Machine-learning estimates, not calculations

film of body-centered cubic Nb (100) on tetragonal Ta4N5 (001) | ML-estimated r²SCAN+rVV10 | W_sep 3.62 J m-2
film of tetragonal MnPd (110) on orthorhombic MoP2 (111) | ML-estimated r²SCAN+rVV10 | W_sep 2.69 J m-2
film of L12 VRh3 (110) on trigonal Ti2O (01-11) | ML-estimated r²SCAN+rVV10 | W_sep 4.24 J m-2
film of cubic LaB6 (111) on cubic CoAl2O4 (111) | ML-estimated r²SCAN+rVV10 (remark: this method failed a lab check: work of separation) | W_sep 1.29 J m-2
Pm-3m SrZrO3(100) on Fd-3m C(100) | ML-estimated r²SCAN+rVV10 | W_sep 2.22 J m-2
film of CsCl-type ErMg (100) on trigonal SrMg2As2 (0001) | ML-estimated r²SCAN+rVV10 (remark: this method failed a lab check: work of separation) | W_sep 1.52 J m-2
film of orthorhombic perovskite SrNbO3 (010) on FeB-type ZrGe (110) | ML-estimated r²SCAN+rVV10 | W_sep 1.82 J m-2
film of cubic PtP2 (110) on cubic GaAs (110) | ML-estimated r²SCAN+rVV10 | W_sep 1.75 J m-2